Machine-learning estimates, not calculations

{"formula": "HfO2", "sg": "Pca21", "case": "B on Hf's site next to interstitial Li", "xc": "estimated HSE06 hybrid DFT", "remark": "shallow levels aren't counted", "E(0/2-) - E_VBM [eV]": 5.12}
{"formula": "zinc-blende CdTe", "sg": "F-43m", "case": "N on Te's site next to a vacancy of Cd", "xc": "surrogate HSE06 hybrid DFT", "remark": "shallow levels aren't counted", "E(2-/3-) - E_VBM [eV]": 0.95}
{"formula": "elemental silicon", "case": "Se substitutional neighboring interstitial Li", "xc": "estimated HSE06 hybrid DFT", "remark": "shallow levels aren't counted", "E(2+/+) - E_VBM [eV]": 0.18}
{"formula": "h-BN", "sg": "P63/mmc", "case": "interstitial Be next to interstitial Li", "xc": "ML-HSE06 hybrid DFT", "remark": "shallow levels aren't counted", "E(0/-) - E_VBM [eV]": 4.97}
{"formula": "quartz (silicon dioxide)", "sg": "P3221", "case": "interstitial K neighboring an O self-interstitial", "xc": "ML-HSE06 hybrid DFT", "remark": "shallow levels aren't counted", "E(+/0) - E_VBM [eV]": 2.78}
{"formula": "wurtzite beryllia", "case": "Re atom occupying a Be lattice site neighboring the O vacancy", "xc": "ML-estimated HSE06 hybrid DFT", "remark": "shallow levels aren't counted", "E(5+/4+) - E_VBM [eV]": 0.97}
{"formula": "3C-carborundum", "case": "Sb atom occupying a C lattice site neighboring a Sb atom occupying a Si lattice site", "xc": "estimated HSE06 hybrid DFT", "remark": "shallow levels aren't counted", "E(2+/+) - E_VBM [eV]": 2.05}
{"formula": "alpha-Al2O3", "sg": "R-3c", "case": "Zr on Al's site next to interstitial Cl", "xc": "estimated HSE06 hybrid DFT", "remark": "shallow levels aren't counted", "E(-/2-) - E_VBM [eV]": 7.61}
{"formula": "HfSiO4", "sg": "I41/amd", "case": "Ga on Si's site next to Si on Hf's site", "xc": "estimated HSE06 hybrid DFT", "remark": "shallow levels aren't counted", "E(+/0) - E_VBM [eV]": 0.62}
{"formula": "beta-trisilicon tetranitride", "sg": "P63/m", "case": "Ca atom occupying a Si lattice site neighboring interstitial Be", "xc": "estimated HSE06 hybrid DFT", "remark": "shallow levels aren't counted", "E(0/2-) - E_VBM [eV]": 4.85}
{"formula": "germanium", "case": "Zn substitutional neighboring a Zn substitutional", "xc": "ML-estimated HSE06 hybrid DFT", "remark": "shallow levels aren't counted", "E(2-/3-) - E_VBM [eV]": 0.49}
{"formula": "rutile stannic oxide", "case": "Al atom occupying a Sn lattice site neighboring a La atom occupying a Sn lattice site", "xc": "estimated HSE06 hybrid DFT", "remark": "shallow levels aren't counted", "E(+/0) - E_VBM [eV]": 0.47}
{"formula": "wurtzite ZnO", "sg": "P63mc", "case": "Fe on Zn's site next to N on O's site", "xc": "ML-predicted HSE06 hybrid DFT", "remark": "shallow levels aren't counted", "E(3+/+) - E_VBM [eV]": 0.04}
{"formula": "gallium(III) phosphide", "case": "Mg atom occupying a Ga lattice site neighboring a Nb atom occupying a Ga lattice site", "xc": "estimated HSE06 hybrid DFT", "remark": "shallow levels aren't counted", "E(0/-) - E_VBM [eV]": 1.45}
{"formula": "gallium(III) nitride", "case": "P atom occupying a N lattice site neighboring interstitial Cl", "xc": "ML-estimated HSE06 hybrid DFT", "remark": "shallow levels aren't counted", "E(0/-) - E_VBM [eV]": 2.62}
{"formula": "aluminium arsenide", "case": "Br atom occupying an As lattice site neighboring a Zr atom occupying an Al lattice site", "xc": "estimated HSE06 hybrid DFT", "remark": "shallow levels aren't counted", "E(2+/+) - E_VBM [eV]": 0.89}
{"formula": "rutile (titania)", "case": "As atom occupying an O lattice site neighboring a W atom occupying a Ti lattice site", "xc": "estimated HSE06 hybrid DFT", "remark": "shallow levels aren't counted", "E(0/-) - E_VBM [eV]": 3.09}
{"formula": "bixbyite indium sesquioxide", "case": "O-on-In antisite defect neighboring a Re atom occupying an In lattice site", "xc": "ML-estimated HSE06 hybrid DFT", "remark": "shallow levels aren't counted", "E(3+/2+) - E_VBM [eV]": 1.57}
{"formula": "monoclinic zirconium oxide", "sg": "P21/c", "case": "Nb atom occupying a Zr lattice site neighboring a Nb atom occupying a Zr lattice site", "xc": "ML-estimated HSE06 hybrid DFT", "remark": "shallow levels aren't counted", "E(+/0) - E_VBM [eV]": 3.78}
{"formula": "hexagonal lanthanum(III) oxide", "sg": "P-3m1", "case": "In atom occupying a La lattice site neighboring an Y atom occupying a La lattice site", "xc": "surrogate HSE06 hybrid DFT", "remark": "shallow levels aren't counted", "E(0/2-) - E_VBM [eV]": 4.67}
{"formula": "zinc-blende GaAs", "sg": "F-43m", "case": "Ti on Ga's site next to Zr on Ga's site", "xc": "surrogate HSE06 hybrid DFT", "remark": "shallow levels aren't counted", "E(2+/+) - E_VBM [eV]": 0.39}
{"formula": "beta-gallia", "sg": "C2/m", "case": "Fe atom occupying a Ga lattice site neighboring a Te atom occupying an O lattice site", "xc": "estimated HSE06 hybrid DFT", "remark": "shallow levels aren't counted", "E(5+/4+) - E_VBM [eV]": 0.58}
{"formula": "ordered Hf0.5Zr0.5O2", "sg": "Pc", "case": "Mn atom occupying a Zr lattice site neighboring a W atom occupying a Zr lattice site, ordered mixed crystal", "xc": "estimated HSE06 hybrid DFT", "remark": "shallow levels aren't counted", "E(+/0) - E_VBM [eV]": 2.42}
{"formula": "wurtzite AlN", "sg": "P63mc", "case": "K on Al's site next to Li on Al's site", "xc": "ML-estimated HSE06 hybrid DFT", "remark": "shallow levels aren't counted", "E(3-/4-) - E_VBM [eV]": 3.39}